Predictions of a model fitted to DFT for materials that may not exist

[ML-r²SCAN+rVV10 with HSE06 band edges] IrO2(100)/Ca4As2O(001) interface (remark: this method failed a lab check): n-type Schottky barrier height = 1.2 eV
[ML-r²SCAN+rVV10 with HSE06 band edges] Cu3Al(001)/MgS(100) interface (remark: this method failed a lab check): n-type Schottky barrier height = 1.4 eV
[ML-r²SCAN+rVV10 with HSE06 band edges] ZrH2(101)/SiO2(110) [I-42d] interface (remark: this method failed a lab check): n-type Schottky barrier height = 2.9 eV
[ML-r²SCAN+rVV10 with HSE06 band edges] LaNi2(111)/SrAu2O4(100) interface (remark: this method failed a lab check): n-type Schottky barrier height = 1.0 eV